Estimates for ideal, clean interfaces

Task: estimate the ML-r²SCAN+rVV10 result for the interface between antimony(0001) and zirconium disilicide (001) (remark: this method has passed no lab check, and failed one on pairs that react).
Answer: work of separation 0.82 J m-2

Task: estimate the ML-r²SCAN+rVV10 result for a tetragonal titanium diantimonide (110)/B1 neodymium monosulfide (100) stack.
Answer: work of separation 1.25 J m-2

Q: What does ML-r²SCAN+rVV10 give for a B2 thallium chloride (110)/monoclinic strontium pyroborate (001) stack?
A: The work of separation is 0.85 J m-2.

Task: estimate the ML-r²SCAN+rVV10 result for a cubic calcium(100)/cubic carbon(100) stack (remark: this method failed a lab check: work of separation).
Answer: work of separation 3.48 J m-2

Task: estimate the ML-r²SCAN+rVV10 result for a monoclinic Nb2Se(001)/cubic Co2MnSi(111) stack.
Answer: work of separation 2.59 J m-2

Task: estimate the ML-r²SCAN+rVV10 result for a face-centered cubic rhodium(110)/silica(110) (I-42d) stack (remark: this method failed a lab check: work of separation).
Answer: work of separation 1.97 J m-2

Task: estimate the ML-r²SCAN+rVV10 result for I4/mcm TiSb2(110) on P-6m2 MoP(0001).
Answer: work of separation 3.77 J m-2

Task: estimate the ML-r²SCAN+rVV10 result for an orthorhombic barium iodide (001)/hexagonal aluminum nitride (0001)B stack.
Answer: work of separation 0.81 J m-2

Task: estimate the ML-r²SCAN+rVV10 result for a cubic PdCu3(100)/tetragonal Ti5Te4(110) stack.
Answer: work of separation 1.77 J m-2

Q: What does ML-r²SCAN+rVV10 give for an orthorhombic zinc silicon nitride (100)/tetragonal rubidium azide (100) stack?
A: The work of separation is 0.84 J m-2.

Task: estimate the ML-r²SCAN+rVV10 result for a hexagonal molybdenum ditelluride (0001)/orthorhombic thallium(III) fluoride (010) stack.
Answer: work of separation 0.61 J m-2

Task: estimate the ML-r²SCAN+rVV10 result for a cubic hafnium nitride (100)/orthorhombic molybdenum diphosphide (010) stack.
Answer: work of separation 2.02 J m-2

Task: estimate the ML-r²SCAN+rVV10 result for Sc(0001) on GeO2(110) (rutile structure) (remark: this method failed a lab check: a work of adhesion's change between two substrates).
Answer: work of separation 3.59 J m-2

Task: estimate the ML-r²SCAN+rVV10 result for Im-3m W(110) on C2/m Ti8Se3(001).
Answer: work of separation 3.94 J m-2

Q: What does ML-r²SCAN+rVV10 give for a CuAu-type NbIr(110)/CaF2-type nickel disilicide (111) stack?
A: The work of separation is 3.78 J m-2.

Q: What does ML-r²SCAN+rVV10 give for the interface between iridium(111) and WC-terminated ditungsten carbide (110) (remark: this method has passed no lab check, and failed one on pairs that react)?
A: The work of separation is 4.61 J m-2.